These calculated values have been blurred a little, so none is exact

* corundum (Al2O3), Ga_Al-N_O pair: approximate HSE06 binding energy associated with Ga_Al(0) + N_O(+2) → Ga_Al–N_O(+2) 0.49 eV
* monoclinic HfO2, C_O-Nb_Hf complex: approximate HSE06 (remark: C_O–Nb_Hf(+7) may not be converged; C_O–Nb_Hf(+5) may not be converged) location of ε(+7/+5) above the valence band edge 2.53 eV
* wurtzite GaN [P63mc], S substituting for N paired with Si replacing a Ga atom: approximate HSE06 binding energy of the pair in charge state +2 -0.65 eV
* β-Ga2O3, Cl substituting for O directly beside the N-on-O substitution: approximate HSE06 (remark: Cl_O–N_O(+4) may not be converged) binding energy (positive if they attract) (Cl_O(+1) + N_O(+3) → Cl_O–N_O(+4)) -1.31 eV